Estimated by a model fitted to DFT

Within surrogate HSE06, the nearest-neighbour pair of Ag at a site normally held by Al and Mg substituting for Al in wurtzite AlN (remark: shallow levels aren't counted) is found to have a -1/-2 ionization level above the VBM of 1.67 eV.
Within estimated HSE06, Li on Hf's site next to Ti on Hf's site in monoclinic HfO2 (space group P21/c) (remark: shallow levels aren't counted) is found to have a -3/-4 charge-state transition energy above the VBM of 4.62 eV.
Within ML-estimated HSE06, As_Si with a neighbouring V_Si, q = -1 in 4H-SiC is found to have an activation energy for migration of 4.48 eV.
Within ML-estimated HSE06, Ag at an In site paired with a Ga atom occupying a Zn site in InGaZnO4 (space group P2/m) (an ordered alloy) is found to have a stabilization energy of the pair in Ag_In(+1) + Ga_Zn(+1) → Ag_In–Ga_Zn(+2) of -0.24 eV.
A S_O substitution paired with a Mn_i interstitial in quartz-type GeO2 was studied in ML-estimated HSE06, where its binding energy in the neutral charge state equals 0.33 eV.
C on O's site next to P on O's site in hexagonal La2O3 (space group P-3m1) was studied in ML-estimated HSE06 (remark: shallow levels aren't counted), where its energy of the +3/+1 transition above the valence band top equals 3 eV.
The N_P-Ni_i pair in zinc-blende InP was studied in estimated HSE06 (remark: shallow levels aren't counted), where its transition level above valence band (+1/0) equals 0.31 eV.
An Al-on-In substitution next to an interstitial vanadium atom in bixbyite In2O3 (space group Ia-3) was studied in ML-hybrid DFT (HSE06), where its binding energy (positive if they attract) (Al_In(0) + vanadium_i(+2) → Al_In–vanadium_i(+2)) equals 0.5 eV.
A complex of silicon in place of one oxygen atom and silicon on the zirconium site in monoclinic ZrO2 was studied in ML-predicted HSE06, where its reaction energy gain for Si_O(-2) + Si_Zr(0) → Si_O–Si_Zr(-2) equals 1.82 eV.
Fe interstitial with charge +1 in Al2O3 (space group R-3c) (corundum) was studied in ML-predicted r2SCAN, where its migration barrier equals 2.74 eV.
Within ML-predicted HSE06, the Cr interstitial in charge state +3 in HfZrO4 (space group Pc) (ordered ferroelectric) is found to have a rate-limiting migration barrier of 2.71 eV.
The Li interstitial in the first coordination shell of a single C atom replacing Zn in wurtzite ZnO was studied in ML-HSE06 (remark: shallow levels aren't counted), where its +3/+1 ionization level above the VBM equals 1.7 eV.